Surrogate-model predictions for possibly hypothetical materials:

According to ML-DFT-r2SCAN, ScAu3 (P63/mmc) has a real dielectric function ε1(633 nm) of -4.6. At the ML-r²SCAN+SOC level, NaGaCo₂GeSO₁₀ (C2/c) shows a valence-band spin-splitting constant of 0.0000 eV Å. At the ML-r²SCAN+U and HSE06 level, KVO(PO4) (P3) shows a n_max − n_min of 0.127. According to ML-DFT-r2SCAN, Dy₄N₂S₃ (C2/m) has a stiffness coefficient c13 of 49 GPa. According to ML-DFT-r2SCAN, Cu₂BeSiS₄ (I4̄2m) has a predicted direct band gap deformation potential ∂Eg,dir/∂ln V of -1.25 eV. At the ML-DFT-r2SCAN level, a V(Se)× center in Hf₃Se (P4₂/n) (Se-rich chemical potentials) shows a net magnetic moment change Δμ of 0.00 Bohr magnetons. According to ML-DFT-r2SCAN, MnFeCu (P4/nmm) has an ε2 at 633 nm of 20.7. At the ML-DFT-r2SCAN level, CsNaBaNbAs₃ (Pnma) shows an E-modulus of 32.4 GPa. According to ML-DFT-r2SCAN, ScYRh₄Ge₄ (P4/mmm) has a transverse sound velocity of 2.87 km/s. At the ML-DFT-r2SCAN level, CaLa₅ (Cm) shows a stiffness coefficient c12 of 13 GPa. At the ML-DFT-r2SCAN level, Sc₄Mn₅Zn₄Ga₂Rh₅ (Pmm2) shows a DOS at EF with SOC of 0.490 per eV per atom. At the ML-r²SCAN+U level, BaRaMn2O5 (P4/mmm) shows a predicted change in band gap per unit volumetric strain of -1.36 eV.